Surrogate-model predictions

wurtzite GaN, nearest-neighbor pair of substitutional strontium on the gallium sublattice and magnesium replacing a gallium atom
functional: estimated HSE06
binding energy (positive if they attract) (Mg_Ga(-1) + Sr_Ga(+1) → Mg_Ga–Sr_Ga(0)): 0.73 eV

MgO (Fm-3m), single Na atom replacing Mg paired with La on the Mg sublattice at nearest-neighbour distance
functional: surrogate HSE06
neutral complex dissociation energy: 6.69 eV

zinc-blende GaAs, P occupying one Ga site directly beside one B atom in place of a host Ga atom
functional: ML-estimated HSE06
binding energy of the pair in charge state 0: 0.12 eV

zinc-blende CdTe, 1NN complex of substitutional S on the Te site with substitutional I on the Te site
functional: ML-HSE06
neutral-state association energy: 0.08 eV

β-Ga2O3, C occupying one O site with C at an interstitial site as its nearest neighbour
functional: estimated HSE06
binding energy at E_F = the host's own trapped hole's level: -1.98 eV

germanium, Zn at a Ge site next to a H interstitial
functional: ML-HSE06
binding energy (positive if they attract) (Zn_Ge(-2) + H_i(+1) → Zn_Ge–H_i(-1)): 1.1 eV

bulk 2H-WS2, complex of Ag on the W site and a V_W vacancy
functional: ML-predicted HSE06
binding energy, neutral complex from neutral partners: 1.84 eV

α-Al2O3, substitutional N on the O site and a single Nb atom replacing Al side by side
functional: ML-predicted HSE06
Fermi-level-dependent binding energy at the valence band's top: -1.98 eV